ML-r2SCAN+U+rVV10 predicts that Ca2CrNb2O8 in Imm2 has a mh* of 8.8 mₑ.
ML-r²SCAN gives SrMg7N4F4 in P-1 a mh* of 2.90 mₑ.
ML-r²SCAN predicts that BaPa(PO4)2 in No. 12 has a mh* of 48 mₑ.
ML-r2SCAN+rVV10 predicts that Ba2GaGeN in P21/m has a mh* of 0.265 mₑ.